tetragonal ordered Cs0.5Rb0.5H [I4mm, No. 107] by ML-r²SCAN -> sub-gap reflectivity R 0.0645
NdPb2O4I [P4/mmm] by ML-r²SCAN -> sub-gap reflectivity R 0.170
RbSeO4 [C2/c] by ML-HSE06 -> sub-gap reflectivity R 0.0438
orthorhombic CoNiF4 [Cmmm, No. 65] by ML-HSE06 -> sub-gap reflectivity R 0.0471
tetragonal PbSn3F16 [P42/m, No. 84] by ML-r²SCAN -> sub-gap reflectivity R 0.0502
triclinic Ta3Y11O24 [P1, No. 1] by ML-r²SCAN -> sub-gap reflectivity R 0.117
Mg4RuO6 [R-3c] by ML-HSE06 -> sub-gap reflectivity R 0.108
Mn2NpO4 [P-1] by ML-PBEsol+U -> sub-gap reflectivity R 0.181
rhombohedral Rb9Y2Sb4Pt6Au3 [R3, No. 146] by ML-r2SCAN and r2SCAN+rVV10 -> sub-gap reflectivity R 0.232
orthorhombic NaNpS5C [Pmn21, No. 31] by ML-HSE06 -> sub-gap reflectivity R 0.128
monoclinic Sr2Si3O8 [P21, No. 4] by ML-HSE06 -> sub-gap reflectivity R 0.0518
KNdW2O8 [P21] by ML-HSE06 -> sub-gap reflectivity R 0.096
PTeS3 [P21/c] by ML-r2SCAN and r2SCAN+rVV10 -> sub-gap reflectivity R 0.196
SrCuTeO3 [Cmcm] by ML-r²SCAN -> sub-gap reflectivity R 0.149
tetragonal BeGe2P2 [I-4m2, No. 119] by ML-HSE06 -> sub-gap reflectivity R 0.280
tetragonal silicon monoselenide [P43212, No. 96] by ML-HSE06 -> sub-gap reflectivity R 0.207
cubic magnesium fluoride [Fm-3m, No. 225] by ML-HSE06 -> sub-gap reflectivity R 0.0284
monoclinic CuFeSe2O6 [P21/c, No. 14] by ML-HSE06 -> sub-gap reflectivity R 0.116
CsCrMo2O8 [Pnma] by ML-r2SCAN+U and HSE06 -> sub-gap reflectivity R 0.083
orthorhombic Co2MgSrAs4O14 [Cmmm, No. 65] by ML-HSE06 -> sub-gap reflectivity R 0.080
triclinic Nb2GeO7C [P-1, No. 2] by ML-r²SCAN -> sub-gap reflectivity R 0.151
SrB5O7F3 [Cmc21] by ML-HSE06 -> sub-gap reflectivity R 0.0404
NiPdF4 [Pmn21] by ML-r2SCAN+U and HSE06 -> sub-gap reflectivity R 0.0640
monoclinic SnZn3As4O11 [C2/m, No. 12] by ML-r²SCAN -> sub-gap reflectivity R 0.100
Pr4Zr3O12 [I-43d] by ML-r²SCAN -> sub-gap reflectivity R 0.127
monoclinic magnesium sulfite [P2/m, No. 10] by ML-HSE06 -> sub-gap reflectivity R 0.0589
monoclinic In2Sc2CaTe5Se5 [C2/m, No. 12] by ML-HSE06 -> sub-gap reflectivity R 0.264
Al2SbP [P-4m2] by ML-r2SCAN and r2SCAN+rVV10 -> sub-gap reflectivity R 0.246
Sr5Lu6Mn3O20 [P-1] by ML-HSE06 -> sub-gap reflectivity R 0.134
Rb2SiO3 [Cmcm] by ML-r²SCAN -> sub-gap reflectivity R 0.0533
trigonal Sc2Cs3Br9 [P-3m1, No. 164] by ML-r2SCAN and r2SCAN+rVV10 -> sub-gap reflectivity R 0.086
hexagonal TiZrRaBaO6 [P63/mmc, No. 194] by ML-r2SCAN+U and HSE06 -> sub-gap reflectivity R 0.130